Rough figures, taken from calculations and perturbed at random.

The value we adopt for the approximate r2SCAN metastable ε(+1/0) − E_v of Be substituting for Ga next to Mg substituting for Ga in gallium mononitride (remark: the host may rearrange around Be_Ga–Mg_Ga(+1)) is about -0.3 eV.
The approximate r2SCAN metastable ε(-1/-2) − E_v for Al substituting for Hf next to an O vacancy in polar orthorhombic hafnium(IV) oxide (No. 29) is 5.2 eV.
With exchange and correlation described by approximate r2SCAN, the metastable ε(+1/0) − E_v for Ge substituting for Al next to an interstitial H atom in aluminium nitride is about 1.22 eV.
[approximate r2SCAN] The metastable ε(0/-1) − E_v for Hf substituting for Zr next to Mg substituting for Zr in monoclinic zirconium(IV) oxide is about 0.53 eV.
The approximate HSE06 prediction for the metastable ε(0/-1) − E_v of Cl on Se's site next to a vacancy of Se in zinc-blende ZnSe (F-43m) (remark: the host may rearrange around Cl_Se–v_Se(0); the host may rearrange around Cl_Se–v_Se(-1)) is about 2.68 eV.
